Compound	Space group	Functional	Total magnetic moment per atom [μB/atom]
triclinic C16H24CoAs2O14S2	P-1	ML-r2SCAN+rVV10	0.044
tetragonal Na2Hf2SnRuO9	I-42m	ML-r2SCAN+rVV10	0.001
orthorhombic U2Pd3Si5	Ibam	ML-DFT-r2SCAN	0.000
triclinic K4(AsO4)3	P-1	ML-DFT-r2SCAN	0.002